Machine-learning estimates, not calculations

According to surrogate r2SCAN+rVV10, In(001) deposited on CdAs2O6(10-12) (remark: this method failed a lab check: work of separation) has a work of separation of 1.47 J/m².

According to surrogate r2SCAN+rVV10, Hf2N2S(0001) deposited on TbPO4(100) has a work of separation of 1.19 J/m².

At the surrogate r2SCAN+rVV10 level, a film of Ir(111) on Re-terminated ReB2(0001) (remark: this method has passed no lab check, and failed one on pairs that react) shows a work of separation of 5.6 J/m².

At the surrogate r2SCAN+rVV10 level, V(110) deposited on Bi2O3(010) (remark: this method failed a lab check: work of separation) shows a work of separation of 1.99 J/m².

According to surrogate r2SCAN+rVV10, NiGe(101) deposited on YRh2(110) has a work of separation of 3.57 J/m².

At the surrogate r2SCAN+rVV10 level, SrGa4(103) deposited on MoC(10-10) shows a work of separation of 2.32 J/m².

At the surrogate r2SCAN+rVV10 level, F-43m AgI(100) on Fm-3m LiF(100) shows a work of separation of 0.21 J/m².

At the surrogate r2SCAN+rVV10 level, NdPdBi(110) deposited on WSe2(0001) shows a work of separation of 0.53 J/m².